However they are worded, all statements below give machine-learned estimates of the named method's results, not calculations or measurements. Some random noise has been added.

For a system consisting of the nearest-neighbour configuration of one Cl atom in an interstitial position and the Ni interstitial in germanium, the ML-estimated HSE06 binding energy (drop in energy from two distant neutral defects to one neutral pair) is 0.1 eV.
For reference, the ML-estimated HSE06 total binding energy (fully separated minus clustered, neutral charge states throughout) for a vacancy with two Ga and one P on neighbouring lattice sites in silicon is about 4.13 eV.
Question: For the nearest-neighbour pair of S occupying one O site and the V_Zr defect in ZrO2 (P21/c), what is the neutral-pair binding energy in ML-estimated HSE06? Answer: about 5.49 eV.
System: one Sr atom in place of a host Si atom with Sr substituting for Si as its nearest neighbour in SiGe, ordered as zinc blende (the real alloy is random); functional: ML-estimated HSE06; neutral-pair binding energy: 1.4 eV.
Our ML-estimated r2SCAN estimate of the segregation energy per atom (most stable interface position minus a position inside the semiconductor) for the Mo interstitial at the junction of Be5Au and Si(110) (remark: an idealized interface) is -1.4 eV.
Result for a complex of one Ca atom in place of a host Si atom and Cu substituting for Si at nearest-neighbour separation in SiGe (F-43m), ML-estimated HSE06 level, neutral-pair binding energy (positive when the pair is more stable than its separate neutral parts): 1.4 eV.
